Calculated results with some random noise added

Crystal & Symmetry & System & Method & Remark & Result \\
\hline
diamond & - & Sn on C's site next to a vacancy of C & approximate HSE06 & - & binding energy (positive if they attract) (Sn_C(0) + v_C(+2) → Sn_C–v_C(+2)) 9.45 eV \\
CaF2 & Fm-3m & O on F's site next to Y on Ca's site & approximate HSE06 & - & binding energy (attraction positive) for O_F(0) + Y_Ca(+1) → O_F–Y_Ca(+1) -0.04 eV \\
germanium & - & nearest-neighbor pair of Sb at a Ge site and Sb at a Ge site & approximate HSE06 & - & binding energy (positive if they attract) (Fermi level at mid-gap) -0.86 eV \\
monoclinic HfO2 & - & Ti on the Hf site beside a Sn_Hf substitution & approximate HSE06 & - & binding energy (positive if they attract) (Sn_Hf(0) + Ti_Hf(0) → Sn_Hf–Ti_Hf(0)) 0.16 eV \\
tungstenite (WS2) & P63/mmc & substitutional N on the S site and a single S vacancy side by side & approximate HSE06 & - & binding energy (Fermi level at the valence band's top) 1.28 eV \\
4H-SiC & - & Be on the Si site beside Al in place of one Si atom & approximate HSE06 & - & binding energy evaluated at the conduction band's bottom -1.09 eV \\
sinoite (Si2N2O) & - & N_O substitutional defect and a single O vacancy side by side & approximate HSE06 & - & stabilization energy of the pair in N_O(-1) + v_O(-1) → N_O–v_O(-2) -0.27 eV \\
rhombohedral LaAlO3 & - & Mg-on-Al substitution directly beside the N-on-O substitution & approximate HSE06 & Mg_Al–N_O(+1) has rearranged away from the named sites; the host may rearrange around Mg_Al–N_O(+1); the host may rearrange around N_O(+2) & pair binding energy at total charge +1 -0.17 eV \\
HfZrO4 & Pc & Y at a site normally held by Hf as a nearest neighbour of the Mg-on-Hf substitution, an ordered alloy & approximate HSE06 & the host may rearrange around Mg_Hf–Y_Hf(+1); Mg_Hf–Y_Hf can rearrange into a lower defect; the host may rearrange around Mg_Hf(+1); a lower state of Mg_Hf(+1) may be missing; the host may rearrange around Y_Hf(+1) & binding energy (positive if they attract) (Fermi level at the host's own trapped hole's level) 0.92 eV \\
β-Ga2O3 & - & nearest-neighbour pair of the Mg_Ga substitutional defect and substitutional S on the O site & approximate HSE06 & - & stabilization energy of the pair in Mg_Ga(-1) + S_O(0) → Mg_Ga–S_O(-1) 0.29 eV \\
α-quartz SiO2 & - & H interstitial immediately neighbouring a single Ga atom replacing Si & approximate HSE06 & - & binding energy (attraction positive) for Ga_Si(-1) + H_i(+1) → Ga_Si–H_i(0) 1.87 eV \\
crystalline InGaZnO4, with Ga and Zn ordered in rows & - & Ga on Zn's site next to interstitial O & approximate HSE06 & - & binding energy (positive if they attract) (Fermi level at the conduction band's bottom) 1.79 eV \\
wurtzite AlN & P63mc & complex of Zn substituting for Al and Zr at an Al site & approximate HSE06 & - & binding energy for Zn_Al(-1) + Zr_Al(+1) → Zn_Al–Zr_Al(0) 0.44 eV \\
bixbyite In2O3 & Ia-3 & nearest-neighbor pair of a Si_In substitution and N in place of one O atom & approximate HSE06 & N_O–Si_In(+5) has rearranged away from the named sites; N_O–Si_In(+5) may not be converged; the host may rearrange around N_O–Si_In(+5) & complex binding energy, N_O(+4) + Si_In(+1) → N_O–Si_In(+5) -0.02 eV \\
BN & F-43m & complex of O occupying one N site and a vacant N site at nearest-neighbour separation & approximate HSE06 & O_N–v_N can rearrange into a lower defect; v_N can rearrange into a lower defect & binding energy with pair and constituents neutral 3.57 eV \\
alpha-Al2O3 & - & La on the Al sublattice next to the Cu_i defect & approximate HSE06 & the host may rearrange around La_Al–Cu_i(-1); the host may rearrange around Cu_i(-1) & binding energy of the -1 complex 1.09 eV \\
β-Si3N4 & - & C-on-N substitution as a nearest neighbour of the B_Si substitutional defect & approximate HSE06 & - & binding energy, neutral complex from neutral partners 1.13 eV \\
cubic AlAs & - & O_As-Te_As complex & approximate HSE06 & - & complex binding energy with E_F at the valence band's top -0.1 eV \\
hexagonal La2O3 & - & Al_La-V_O complex & approximate HSE06 & - & binding energy (positive if they attract) (Al_La(0) + v_O(0) → Al_La–v_O(0)) 0.4 eV \\
Si & - & vanadium interstitial next to a substitutional Au atom & approximate HSE & - & complex binding energy for Fermi level in the middle of the gap (positive if bound) 2.11 eV \\
cubic Y2O3 & Ia-3 & germanium on the yttrium site next to hafnium on the yttrium site & approximate HSE06 & some electrons of Ge_Y(-2) may be the host's own & energy released by the reaction Ge_Y(-2) + Hf_Y(+1) → Ge_Y–Hf_Y(-1) 0.55 eV \\
monoclinic ZrO2 & - & Hf_Zr-N_O complex & approximate HSE06 & - & pair binding energy for a Fermi level at the conduction band's bottom -0.11 eV \\
wurtzite BeO & P63mc & single O vacancy as a nearest neighbour of the V_O defect & approximate HSE06 & - & pair binding energy (v_O(-2) + v_O(0) → v_O–v_O(-2)) 0.81 eV \\
wurtzite GaN & P63mc & C on the N site next to Ge substituting for Ga & approximate HSE06 & - & binding energy, neutral complex from neutral partners 3.79 eV \\